ML-DD-RSH-CAM predicts that an O vacancy defect (v_O) in CaBMgTaO6 (Pc) (remark: further charges may be stable) has a (0/1-) charge transition level above the VBM of 6.4 eV.

ML-HSE06 gives the H interstitial (H_i) in LiSbF6 (R-3) (remark: further charges may be stable) a (0/1-) charge transition level above the VBM of 6.2 eV.

ML-r2SCAN+rVV10 with HSE06 band edges gives O on P's site in Sr6SbAs2P (P21/c) (remark: further charges may be stable) a (0/1-) charge transition level above the VBM of 1.6 eV.

ML-HSE06 gives a Mo self-interstitial (Mo_i) in ZnMoO4 (C2/m) (remark: further charges may be stable) a (0/1-) charge transition level above the VBM of 4.2 eV.

ML-DD-RSH-CAM gives an O vacancy defect (v_O) in Y2Mo3O12 (Pbcn) (remark: further charges may be stable) a (0/1-) charge transition level above the VBM of 7.1 eV.

ML-HSE06 predicts that a substitutional Li impurity at the Zn site (Li_Zn) in Zn2Ge2AsP3 (C2) (remark: further charges may be stable) has a (0/1-) charge transition level above the VBM of 0.0 eV.

ML-HSE06 predicts that a substitutional Fe impurity at the Zn site (Fe_Zn) in Bi6ZnO7(PO4)2 (C2) (remark: further charges may be stable) has a (0/1-) charge transition level above the VBM of 3.7 eV.

ML-DD-RSH-CAM gives a substitutional C impurity at the P site (C_P) in ZnAlPSe (R3m) (remark: further charges may be stable) a (0/1-) charge transition level above the VBM of 0.1 eV.